a-Hf0.6Ti0.4Se1.71N0.19/SiGe interface
functional: ML-r2SCAN with hybrid band edges
remark: a learned potential made the glass; this method failed a lab check
electron barrier height: 0.9 eV

NaCd2GaS4 in Cm, (010) surface
functional: ML-r2SCAN
ionization potential (IP): 5.9 eV

BaLaMnSnO6 in Cm, (1 0 -1) face
functional: ML-r2SCAN
E_surf: 1.1 J/m^2

HgSb3 in R-3m
functional: ML-r2SCAN+rVV10
bulk modulus K: 44 GPa

InGaAs2(001)/Pt2Ge interface
functional: ML-r2SCAN
interfacial energy σ: 0.5 J/m^2

a-AlZrOxNy (Al:Zr = 79:21, O:N = 84:16)
functional: ML-r2SCAN+rVV10
remark: a learned potential made the glass
density ρ: 3.8 g/cc

La3Cu3Al in Cmcm
functional: ML-r2SCAN
bulk modulus K: 58 GPa

a-Zn0.59Sn0.24Si0.17O1.41
functional: ML-r2SCAN+rVV10
remark: a learned potential made the glass
energy of formation ΔE_f: -1.9 eV per atom

GaMoSiO5 in C2/c
functional: ML-HSE06
estimated E_g: 2.9 eV

TbZrPt6 in P4/mmm
functional: ML-PBEsol
bulk resistivity at room temperature: 11 μΩ·cm

Ge10H8BiCl3N2 in P-1
functional: ML-r2SCAN+rVV10
formation energy from the elements: -0.2 eV per atom

MgZn5FeCu3Sn2 in C2/m, (1 0 -1) face
functional: ML-r2SCAN
E_surf: 0.9 J/m^2

Ba5Eu10Ga3I4Cl8 in Pmm2
functional: ML-r2SCAN
formation energy from the elements: -1.8 eV per atom

F-43m AlP(100) on R-3m KPrO2(10-14)
functional: ML-r2SCAN+rVV10
remark: this method failed a lab check
work of separation (WoS): 1.5 J/m^2

Ba2Mg22Zn13Pd3 in P63/mmc, (10-12) face
functional: ML-r2SCAN
work function Φ: 3.4 eV

a-Hf0.6P0.4O1.6N0.4/GaN interface
functional: ML-r2SCAN with hybrid band edges
remark: a learned potential made the glass; this method failed a lab check
electron barrier height: 2.5 eV